Estimated by a model fitted to DFT

Formula & Symmetry & System & Theory & Remark & Result \\
\hline
wurtzite AlN & P63mc & P on Al's site next to interstitial H & estimated HSE06 & shallow levels aren't counted & E(+3/+1) − E_VBM 1.78 eV \\
2H-MoS2 & - & silicon at a molybdenum site beside niobium at a molybdenum site & ML-predicted HSE06 & - & binding energy (attraction positive) for Nb_Mo(-1) + Si_Mo(0) → Nb_Mo–Si_Mo(-1) 0 eV \\
α-Al2O3 & R-3c & Fe_Al-Sr_Al pair & estimated HSE06 & shallow levels aren't counted & thermodynamic charge transition level (-2/-3) from the valence band 7.86 eV \\
zinc-blende SiC & - & P atom occupying a C site paired with interstitial H & ML-predicted HSE06 & - & complex binding energy for total charge 0 0.84 eV \\